Estimates from a network trained on simulations for materials that may not exist (not first-principles results)

Compound	Symmetry	System	Theory	Remark	E_CBM - E(0/−) [eV]
Be2 O7 Ta2	C2/m	interstitial O	ML-HSE06 hybrid DFT	further charges may be stable	2.64
Si	Fd-3m	N on Si's site	ML-HSE06 hybrid DFT	further charges may be stable	0.21
Ca1 Ga2 S2 Se2	Cccm	Y incorporated on the S sublattice	ML-DD-RSH-CAM	further charges may be stable	0.92
As2 La1	P21/c	N incorporated on the As sublattice	ML-DD-RSH-CAM	further charges may be stable	0.01
Be1 Ge1 O3	C2/c	N incorporated on the Ge sublattice	ML-DD-RSH-CAM	further charges may be stable	2.64
Al14 As25 Ga1 In10	C2	antisite As on the Al sublattice	ML-r2SCAN with HSE06 band edges	further charges may be stable	0.01
Al4SiO8	C2/m	N on O's site	ML-HSE06 hybrid DFT	further charges may be stable	4.60
ordered Ga0.2Al0.8Sb	Imm2	Mg incorporated on the Al sublattice	ML-HSE06 hybrid DFT	further charges may be stable	1.55
CuAu-ordered CuAlS2	-	vacant S site	ML-r2SCAN with HSE06 band edges	further charges may be stable	0.96
Al1 F3	R-3c	Mg incorporated on the Al sublattice	ML-HSE06 hybrid DFT	further charges may be stable	6.90
PtP2	Pa-3	Si on P's site	ML-r2SCAN with HSE06 band edges	further charges may be stable	1.67
Ag2 Mg1 S2 Se2 Si1	Fmm2	vacant Ag site	ML-r2SCAN+rVV10 with HSE06 band edges	further charges may be stable	1.86
Al3 F12 Fr2 Li1	R-3m	interstitial F	ML-r2SCAN with HSE06 band edges	further charges may be stable	6.18
As4 Lu3 O16 Y1	P-1	interstitial Lu	ML-r2SCAN with HSE06 band edges	further charges may be stable	1.57
WMoSe4	P-6m2	Co on Mo's site	ML-HSE06 hybrid DFT	further charges may be stable	0.69
Ag3 Nb1 S4	P-43m	vacant S site	ML-DD-RSH-CAM	further charges may be stable	0.35
ordered Ga0.25Al0.75N	Pm	O incorporated on the N sublattice	ML-HSE06 hybrid DFT	further charges may be stable	0.35
Al1 As1	F-43m	antisite As on the Al sublattice	ML-DD-RSH-CAM	further charges may be stable	0.10
As3 Cd2 Ge2 P1	C2	C incorporated on the As sublattice	ML-HSE06 hybrid DFT	further charges may be stable	0.80
Al1 Ge1 P1 Sr2	P21/m	Ni incorporated on the Al sublattice	ML-r2SCAN+rVV10 with HSE06 band edges	further charges may be stable	0.38
As4 Ge3	Fd-3m	antisite Ge on the As sublattice	ML-r2SCAN with HSE06 band edges	further charges may be stable	0.54
ordered Ge0.4375Si0.5625	Pm	B incorporated on the Ge sublattice	ML-HSE06 hybrid DFT	further charges may be stable	0.94
Ag2 Ba1 S3 Se1 Sn1	P1	C incorporated on the Se sublattice	ML-HSE06 hybrid DFT	further charges may be stable	0.79
SnPO3F	P21/c	interstitial Sn	ML-DD-RSH-CAM	further charges may be stable	1.91